Estimates for ideal, clean interfaces

formula & functional & remark & work of separation (WoS) [J/m^2] \\
\hline
film of Th (111) on Zr5Te4 (110) & surrogate r²SCAN+rVV10 & - & 1.6 \\
film of CoB (001) on MgGeP2 (100) & surrogate r²SCAN+rVV10 & this method failed a lab check: work of separation & 2.9 \\
P-3m1 Ni2In3(0001) on Fm-3m TaN(100) & surrogate r²SCAN+rVV10 & - & 1.5 \\
Fm-3m Ir(100) on C2/c Ba2ZnO3(001) & surrogate r²SCAN+rVV10 & this method failed a lab check: work of separation & 1.6 \\
film of ScPt3 (100) on AlAs (100) & surrogate r²SCAN+rVV10 & this method failed a lab check: work of separation & 3.4 \\
film of MoSe2 (0001) on RbPrSe2 (0001) & surrogate r²SCAN+rVV10 & - & 0.3 \\
film of InTe (100) on Ag2F (01-11) & surrogate r²SCAN+rVV10 & - & 0.9 \\
film of LiTl (111) on TaO2 (100) & surrogate r²SCAN+rVV10 & - & 1 \\
film of MgF2 (110) on Ar (111) & surrogate r²SCAN+rVV10 & - & 0.1 \\
film of AuZn (111) on TaO2 (100) & surrogate r²SCAN+rVV10 & - & 0.9 \\
film of Ta2AlC (0001) on GdNbO4 (110) & surrogate r²SCAN+rVV10 & this method failed a lab check: work of separation & 1.8 \\
film of Cr2O3 (0001) on Rb2O (111) & surrogate r²SCAN+rVV10 & - & 2.2 \\
R-3m PtCoO2(01-12) on Fm-3m Au(110) & surrogate r²SCAN+rVV10 & - & 1.7 \\
Pm-3m VTc(100) on Pnma CuSbS2(001) & surrogate r²SCAN+rVV10 & this method failed a lab check: work of separation & 3.6 \\
film of HfS2 (0001) on Sb2Te3 (0001) & surrogate r²SCAN+rVV10 & - & 0.2 \\
film of ZrC (100) on In (101) & surrogate r²SCAN+rVV10 & - & 1.5 \\